A fitted model's guesses for real and hypothetical materials:

Within ML-DFT (r2SCAN), Ta₃CoGa₂C (space group Fd3̄m, #227) (remark: without LO-TO splitting) is found to have a highest optical phonon frequency at Γ of 656 cm-1.

TiV₂Sb₆ (space group Cmmm, #65) was studied in ML-DFT (r2SCAN), where its bulk resistivity at room temperature equals 82 μΩ-cm.

Within ML-r2SCAN+rVV10, InSbSe (space group Cm, #8) is found to have a conduction-band effective mass of 0.228 mₑ.

Al₂Mo₃O₁₂ (space group C2/c, #15) was studied in ML-r2SCAN+U+rVV10, where its predicted band gap Eg equals 3.82 eV.

YTa₃O₆ (space group P6₃/mcm, #193) was studied in ML-DFT (r2SCAN), where its modulus of rigidity equals 115 GPa.

a two-layer ZnSO₃(H₂O) slab was studied in ML-r2SCAN+rVV10 (remark: this method failed a lab check), where its interlayer separation energy equals 0.365 J m⁻².

Within ML-DFT (r2SCAN), the interface between SrSi₃ and a-HfO₂ (remark: a learned potential made the glass; this method failed a lab check) is found to have a Φm,eff of 3.31 eV.

Within ML-DFT (r2SCAN), amorphous As35Sb28In12Se25 (remark: a learned potential made the glass) is found to have a static dielectric constant of 29.6.

Within an ML model of a dielectric-dependent hybrid + SOC, K0.5Ag0.5Ta0.5Nb0.5O3/PbSn0.5Ti0.5O3 on NdGaO3(001) (remark: this method failed a lab check) is found to have a valence band discontinuity ΔEv (positive if higher in K₀.₅Ag₀.₅Ta₀.₅Nb₀.₅O₃) of -0.47 eV.

Within ML-hybrid DFT (HSE06), Fe₇HO₁₂ (space group Cm, #8) is found to have a predicted band gap Eg of 1.08 eV.

A neutral Vac_Ca center in Ca₄FeNi₇C₁₆ (space group C2/m, #12) (Ca-rich regime) was studied in ML-DFT (r2SCAN), where its formation enthalpy equals 3.43 eV.

CaMg₁₄VO₁₆ (space group P4/mmm, #123) (at a temperature of 300 K) was studied in ML-DFT (r2SCAN), where its isotopically pure κph equals 24.1 W/mK.

a film of a-Si₀.₉Tm₀.₁O₂ on Ge was studied in ML-r2SCAN with hybrid band edges (remark: a learned potential made the glass; this method failed a lab check; 4f levels left out), where its conduction-edge offset (barrier for electrons) equals 4.25 eV.

Within ML-r2SCAN+rVV10, the Al (111)/W-ended W₂B (001) (CuAl2 type) interface (remark: this method failed a lab check) is found to have a work of separation (WoS) of 4.16 J m⁻².

Ta₇NbBi₈S₃₂ (space group P1̄, #2) was studied in ML-DFT (r2SCAN), where its hole effective mass equals 1.83 mₑ.

the interface of BaTiO₃ with K₀.₅Ag₀.₅Nb₀.₂₅Sb₀.₇₅O₃, pseudomorphic on Sr₀.₅Pb₀.₅HfO₃(001) was studied in an ML model of a dielectric-dependent hybrid + SOC (remark: this method failed a lab check), where its valence band discontinuity ΔEv (positive if higher in BaTiO₃) equals 0.20 eV.